Every entry in this file is a machine-learned estimate of what the listed functional would return, not a calculated or measured result. Some random noise has been added.

Based on ML-predicted hybrid DFT (HSE06), the binding energy (positive if they attract) (between neutral defects) for the oxygen-beryllium pair (O_Ge–Be_Ge) in diamond-cubic Ge is estimated at 1.3 eV.
The relaxed separation work that ML-predicted r2SCAN+rVV10 assigns to the Cu(111)/baddeleyite-type HfO$_2$($\bar{1}$11) boundary decorated with an amount of O equivalent to 1/4 ML (remark: this method failed a lab check: a work of adhesion's change between two substrates) is about 1.6 J/m^2.
What does ML-predicted DFT (r2SCAN) give for the interfacial work of separation of the Rh(001)/polar orthorhombic hafnia-type HfO$_2$(100) stack with 1.2e15 B atoms per square centimetre between the layers (remark: not checked against measurements)? about 1.1 J/m^2.
Evaluating the segregation energy for a single vanadium interstitial at the interface of Cr$_3$Ge (A15) on Ge(111) (remark: an idealized interface) with ML-predicted DFT (r2SCAN) gives -3.39 eV.
Property: binding energy (positive if they attract) (between neutral defects); system: the Sn_Si–Ni_Si center in diamond cubic elemental silicon (Fd-3m); ML-predicted hybrid DFT (HSE06) value: 0.5 eV.
